Surrogate-model predictions for possibly hypothetical materials (not calculations)

[ML-r²SCAN+rVV10] a-Ti-In-Ga-O (cation ratio Ti:In:Ga = 60:20:20) (remark: a learned potential made the glass): volumetric mass density = 4.76 g/cm³
[ML-r²SCAN] amorphous Co48Zr52 (remark: a learned potential made the glass): volumetric mass density = 7.52 g/cm³
[ML-r²SCAN+rVV10] a-(Te0.76Ge0.24)O2 (remark: a learned potential made the glass): volumetric mass density = 5.31 g/cm³
[ML-r²SCAN+rVV10] amorphous Ni65Al35 oxide (remark: a learned potential made the glass): volumetric mass density = 4.57 g/cm³